ML estimates for possibly hypothetical materials (not simulated directly):

When Fe3Y/a-ZrO2 is calculated with ML-r²SCAN (remark: a learned potential made the glass; this method failed a lab check), the effective metal work function is 3.64 eV.
We ran ML-r²SCAN+rVV10 on lanthanum titanium zirconium scandium oxide glass (Ti/(La+Ti+Zr+Sc) = 0.18, Sc/(La+Ti+Zr+Sc) = 0.12, Zr/(La+Ti+Zr+Sc) = 0.11) (remark: a learned potential made the glass) and found that its formation energy relative to the pure elements is -3.70 eV/atom.
We ran ML-r²SCAN+rVV10 on Cd(0001) on Ca-ended CaSnO3(010) (orthorhombic perovskite structure) (remark: this method failed a lab check) and found that its interfacial cleavage energy is 0.66 J m⁻².
We ran ML-r²SCAN on Co-Fe-B-Ti glass (22 at.% Fe, 16 at.% B and 11 at.% Ti, balance Co) (remark: a learned potential made the glass) and found that its formation energy relative to the pure elements is -0.06 eV/atom.
We ran ML-r²SCAN+rVV10 with HSE06 band edges on a H interstitial in PoO2 [Pbca] (remark: further charges may be stable) and found that its (+1/0) thermodynamic transition level above the valence band edge is 2.82 eV.
We ran ML-PBE0 on NiUO4 (nickel uranium oxide) [P21/c] and found that its formation energy is -2.61 eV/atom.
We ran ML-r²SCAN+rVV10 on the (010) facet of InAl2AsP2 [Cmc21] and found that its ionization energy is 5.65 eV.
We ran ML-HSE on the (011) surface of HfZrO4 [P212121] (from the bulk band edges) and found that its ionization energy is 7.37 eV.
When ZnCuGe [P213] is calculated with ML-GGA-PBEsol, the K0 is 103 GPa.
When the La2SiO5(100) (X1 oxyorthosilicate structure)–Ni(111) interface is calculated with ML-r²SCAN+rVV10 with HSE06 band edges, the Schottky barrier to the conduction band is 2.82 eV.
We ran ML-r²SCAN on NaLiBaGaAlO2N2 [P2/m] and found that its effective mass of holes is 1.44 m₀.
When Ca4SmGa3FeO11 [P21/m] is calculated with ML-r²SCAN, the formation energy is -2.69 eV/atom.
When Zn2HfGeO6 [C2/m] is calculated with ML-r²SCAN, the electronic part of the relative permittivity (εel) is 4.11.
We ran ML-RPBE on the (100) facet of CuSiTe [C2/m] and found that its CH3 adsorption energy (RPBE) is 1.35 eV.
We ran ML-r²SCAN+rVV10 on the (131) facet of PuP2O6F2 [C2/m] (from the bulk band edges) and found that its ionization energy is 7.94 eV.
We ran ML-HSE on C24H34O14 [P-1] and found that its estimated electronic band gap is 4.67 eV.
We ran an ML model of a dielectric-dependent hybrid + SOC on the β-Ga2O3/β-AlGa0.75In0.25O3 heterojunction, pseudomorphic on β-Al0.25Ga1.75O3(010) (remark: this method failed a lab check) and found that its conduction band discontinuity ΔEc (positive if higher in the second layer) is 0.61 eV.
We ran ML-HSE on BaMnCrSeO8 [C2/c] and found that its electronic part of the relative permittivity (εel) is 3.89.
When FeInSe3 (iron indium selenide) [F-43m] is calculated with ML-r²SCAN, the Drude plasma energy ħΩ_p is 0.47 eV.
When the (111) facet of K6Mg3Ga2Te6Se5 [P1] is calculated with ML-r²SCAN+rVV10, the surface energy is 0.33 J m⁻².
When SiLaON glass (28.9 at.% Si, 8.2 at.% La, 48.4 at.% O and 14.5 at.% N) is calculated with ML-r²SCAN (remark: a learned potential made the glass), the energy of formation (E_form) is -2.61 eV/atom.
We ran ML-r²SCAN on a neutral vacancy on the La sublattice in La7ScInAl7O24 [P1] (La-rich growth conditions) and found that its E_f is 13.17 eV.
We ran ML-r²SCAN+rVV10 with HSE06 band edges on P41212 Ti5Si4(001) on P63/mmc SrAgP(10-10) (remark: this method failed a lab check) and found that its Schottky barrier to the conduction band is 0.84 eV.
When YSiLaON glass (20.1 at.% Y, 11.7 at.% Si, 8.5 at.% La, 46.6 at.% O and 13.1 at.% N) is calculated with ML-r²SCAN (remark: a learned potential made the glass), the energy of formation (E_form) is -3.06 eV/atom.
We ran ML-r²SCAN on Ba2CaTe6P3Se3 [P21/c] and found that its effective mass of holes is 1.44 m₀.
When the BaF2(110) (fluorite structure)–CuZn(110) interface is calculated with ML-r²SCAN+rVV10 (remark: this method failed a lab check), the interfacial cleavage energy is 0.39 J m⁻².
We ran ML-r²SCAN on Co deposited on GaAs(110) and found that its interface energy is 1.92 J m⁻².
We ran ML-r²SCAN on ZrScON glass (24.6 at.% Zr, 13.2 at.% Sc, 48.5 at.% O and 13.7 at.% N) (remark: a learned potential made the glass) and found that its static dielectric constant ε0 is 25.6.
When zinc indium silicon aluminum oxide glass (In/(Zn+In+Si+Al) = 0.19, Si/(Zn+In+Si+Al) = 0.17, Al/(Zn+In+Si+Al) = 0.13) is calculated with ML-r²SCAN+rVV10 (remark: a learned potential made the glass), the density (d) is 4.91 g/cm³.
When Ba5AgPb2Cl15 (barium silver lead chloride) [P-1] is calculated with ML-r²SCAN+rVV10, the G-modulus is 12.5 GPa.
We ran ML-r²SCAN on the Al–Fe antisite pair in FeRh4AlSn2 intermetallic [P4/mmm] (charge: 0) and found that its close anti-site pair energy is 0.09 eV.
When the Pb0.5Sr0.5HfO3/KNb0.25Ta0.75O3 heterojunction, pseudomorphic on Ba0.5Pb0.5HfO3(001) is calculated with an ML model of a dielectric-dependent hybrid + SOC (remark: this method failed a lab check), the conduction band discontinuity ΔEc (positive if higher in the second layer) is -1.75 eV.